Estimated by a model fitted to DFT

Q: What does estimated r2SCAN+rVV10 give for P-6m2 TaN(10-10) on C2/m Pt3Si(110)?
A: The separation work is 2.07 J m-2.

Q: What does estimated r2SCAN+rVV10 give for TbAs(100) [Fm-3m] on a RuO2(100) [P4_2/mnm] substrate?
A: The separation work is 2.1 J m-2.

Task: estimate the estimated r2SCAN+rVV10 result for Cmc21 Cs2S3(010) on F-43m ZnSe(100).
Answer: separation work 0.58 J m-2

Q: What does estimated r2SCAN+rVV10 give for TiC(100) [Fm-3m] on a V5Si3(100) [I4/mcm] substrate?
A: The separation work is 3.51 J m-2.

Task: estimate the estimated r2SCAN+rVV10 result for Ti3SiC2(10-12) [P6_3/mmc] on a Zr3O(11-23) [R-3c] substrate.
Answer: separation work 3.67 J m-2

Q: What does estimated r2SCAN+rVV10 give for CuTe(001) [Pmmn] on a Hf2Si(101) [I4/mcm] substrate?
A: The separation work is 1.61 J m-2.

Q: What does estimated r2SCAN+rVV10 give for Pnma PdSi(111) on P63/mmc Hf(0001)?
A: The separation work is 4.06 J m-2.

Task: estimate the estimated r2SCAN+rVV10 result for MoSi2(001) [I4/mmm] on a SrBi2O4(100) [C2/m] substrate (remark: this method failed a lab check: work of separation).
Answer: separation work 0.4 J m-2

Q: What does estimated r2SCAN+rVV10 give for Immm Sr2PdO3(001) on P63/mmc ScAl3C3(0001)?
A: The separation work is 1.74 J m-2.

Task: estimate the estimated r2SCAN+rVV10 result for Fm-3m Cu(111) on Fm-3m KF(100) (remark: this method failed a lab check: work of separation).
Answer: separation work 0.31 J m-2

Task: estimate the estimated r2SCAN+rVV10 result for HgPo(100) [Fm-3m] on a W(100) [Im-3m] substrate.
Answer: separation work 3.18 J m-2

Task: estimate the estimated r2SCAN+rVV10 result for Pm-3m Cu3Au(111) on R-3m PtTe(0001).
Answer: separation work 1.33 J m-2

Q: What does estimated r2SCAN+rVV10 give for Nb4AlC3(0001) [P6_3/mmc] on an InP(110) [F-43m] substrate (remark: this method failed a lab check: work of separation)?
A: The separation work is 2.8 J m-2.

Q: What does estimated r2SCAN+rVV10 give for I4/mcm CuAl2(211) on Immm V3B4(001)?
A: The separation work is 4.08 J m-2.

Task: estimate the estimated r2SCAN+rVV10 result for PaN(100) [Fm-3m] on a HfSiS(001) [P4/nmm] substrate.
Answer: separation work 2.13 J m-2

Task: estimate the estimated r2SCAN+rVV10 result for NbP(103) [I4_1md] on a Ca3SiO(100) [Pnma] substrate (remark: this method failed a lab check: work of separation).
Answer: separation work 1.35 J m-2

Task: estimate the estimated r2SCAN+rVV10 result for ZnP2(001) [P4_32_12] on a Cu3NbSe4(100) [P-43m] substrate.
Answer: separation work 0.67 J m-2

Q: What does estimated r2SCAN+rVV10 give for Sc(0001) on a MoB(110) substrate (remark: this method has passed no lab check, and failed one on pairs that react)?
A: The ideal work of separation (W_sep) is 4.04 J m-2.

Task: estimate the estimated r2SCAN+rVV10 result for Os(0001) on VSi2(11−21) (C40 structure) (remark: this method has passed no lab check, and failed one on pairs that react).
Answer: ideal work of separation (W_sep) 4.73 J m-2

Q: What does estimated r2SCAN+rVV10 give for Ti5Te4(100) [I4/m] on a NbN(100) [Fm-3m] substrate?
A: The separation work is 0.64 J m-2.

Q: What does estimated r2SCAN+rVV10 give for Rh(001) on NaF(001) (rock salt structure) (remark: this method failed a lab check: a work of adhesion's change between two substrates)?
A: The ideal work of separation (W_sep) is 0.47 J m-2.

Q: What does estimated r2SCAN+rVV10 give for Pm-3m VIr3(111) on P63/mmc Pt2Si3(0001)?
A: The separation work is 3.63 J m-2.

Q: What does estimated r2SCAN+rVV10 give for MgCu2(100) [Fd-3m] on a BAs(100) [F-43m] substrate (remark: this method failed a lab check: work of separation)?
A: The separation work is 2.08 J m-2.

Q: What does estimated r2SCAN+rVV10 give for Ag(100) [Fm-3m] on a CsAuCl3(112) [I4/mmm] substrate (remark: this method failed a lab check: work of separation)?
A: The separation work is 0.91 J m-2.